crystal	space group	method	bulk resistivity at room temperature [μΩ·cm]
Ba2Pt2Au	Cmce	ML-r2SCAN	38.7
Fe2GdB2	I4/mmm	ML-PBEsol	24.1
AlCu4Mg	R3	ML-PBEsol + spin-orbit coupling	9.1
Y3Er10Ta6Si6O9	P4/mmm	ML-r2SCAN	45.8
Ga4Pd3RhY2	P-4m2	ML-PBEsol	33.7
IrZn8	Pm-3m	ML-PBEsol	12.6
MoLi2Te3	C2/m	ML-r2SCAN	161
Sc5VO8	R-3m	ML-r2SCAN	75